Learned estimates of DFT results for known or invented materials (not first-principles results):

Calculations on BiIrO4 [No. 15] with ML-DFT (r2SCAN) yield a hydrostatic bulk modulus of 99 GPa.
Calculations on Ti3MoNi4 [No. 6] with ML-DFT (r2SCAN) yield a hydrostatic bulk modulus of 188 GPa.
With ML-DFT (r2SCAN), we obtain for Bi6PdV2O16 [No. 15] a hydrostatic bulk modulus of 62 GPa.
Calculations on ZnMn2Te4 [No. 227] with ML-r2SCAN+rVV10 yield a hydrostatic bulk modulus of 54 GPa.
With ML-r2SCAN+rVV10, we obtain for TiNbS4 [No. 10] a hydrostatic bulk modulus of 34 GPa.
With ML-DFT (r2SCAN), we obtain for PrAl3(BTe3)4 [No. 15] a hydrostatic bulk modulus of 27 GPa.
Calculations on BaNdAlO4 [No. 107] with ML-DFT (r2SCAN) yield a hydrostatic bulk modulus of 150 GPa.
With ML-DFT (r2SCAN), we obtain for ScIn2O4 [No. 74] a hydrostatic bulk modulus of 136 GPa.
Calculations on Mg4O(SeO3)3 [No. 174] with ML-DFT (r2SCAN) yield a hydrostatic bulk modulus of 64 GPa.
Calculations on Ba4Mn2Fe3SiIr6 [No. 129] with ML-DFT (r2SCAN) yield a hydrostatic bulk modulus of 62 GPa.
Calculations on Y3Pd2Au [P4/mmm] with ML-DFT (r2SCAN) yield a hydrostatic bulk modulus of 95 GPa.
With ML-DFT (r2SCAN), we obtain for Ca2PS [P4/mmm] a hydrostatic bulk modulus of 57 GPa.
Calculations on Sc15BeZn12Cu2Ir3 [No. 12] with ML-DFT (r2SCAN) yield a hydrostatic bulk modulus of 96 GPa.
Calculations on Mg3Cu6Ir4Rh3 [Cmcm] with ML-DFT (r2SCAN) yield a hydrostatic bulk modulus of 186 GPa.
Calculations on Sr2MgZn4Si3 [No. 115] with ML-DFT (r2SCAN) yield a hydrostatic bulk modulus of 64 GPa.
With ML-DFT (r2SCAN), we obtain for HfZrTi5Zn5C10 [No. 12] a hydrostatic bulk modulus of 184 GPa.
With ML-DFT (r2SCAN), we obtain for Ca4Mg3Ag10 [No. 64] a hydrostatic bulk modulus of 57 GPa.
Calculations on ZnAu2In2 [No. 194] with ML-DFT (r2SCAN) yield a hydrostatic bulk modulus of 83 GPa.
With ML-DFT (r2SCAN), we obtain for VIrNiBi [No. 119] a hydrostatic bulk modulus of 115 GPa.
With ML-DFT (r2SCAN), we obtain for Zr6RuAs2 [No. 189] a hydrostatic bulk modulus of 130 GPa.
Calculations on Ba6Sr5Ca [No. 71] with ML-DFT (r2SCAN) yield a hydrostatic bulk modulus of 10 GPa.
Calculations on Bi2FeS4Cl [C2/m] with ML-r2SCAN+rVV10 yield a hydrostatic bulk modulus of 39 GPa.
Calculations on InMo4Se8 [No. 216] with ML-DFT (r2SCAN) yield a hydrostatic bulk modulus of 76 GPa.
With ML-DFT (r2SCAN), we obtain for La3Rh3Sn [Cmcm] a hydrostatic bulk modulus of 85 GPa.